Output of a DFT surrogate for materials that may not exist (not calculations):

1. junction between AlxGa1−xSb (x = 0.25) and InAs1−xPx (x = 0.875) on a (110) In0.125Ga0.875Sb substrate: ML-HSE06 + spin-orbit coupling (remark: this method failed a lab check) band offset VBM(Al0.25Ga0.75Sb) − VBM(InAs0.125P0.875) 0.67 eV
2. junction between InxGa1−xAs (x = 0.9375) and In0.6875Ga0.3125As0.4375Sb0.5625 on a (001) AlAs0.9375Sb0.0625 substrate: ML-HSE06 + spin-orbit coupling (remark: this method failed a lab check) band offset VBM(In0.9375Ga0.0625As) − VBM(In0.6875Ga0.3125As0.4375Sb0.5625) -0.61 eV
3. junction between gallium arsenide and Si0.6875Ge0.1875Sn0.125 on a (110) Ge substrate: ML-HSE06 + spin-orbit coupling (remark: this method failed a lab check) band offset VBM(GaAs) − VBM(Si0.6875Ge0.1875Sn0.125) -0.23 eV
4. junction between AlP1−xSbx (x = 0.1875) and InxGa1−xAs (x = 0.125) on a (001) GaAs substrate: ML-HSE06 + spin-orbit coupling (remark: this method failed a lab check) band offset VBM(AlP0.8125Sb0.1875) − VBM(In0.125Ga0.875As) -0.50 eV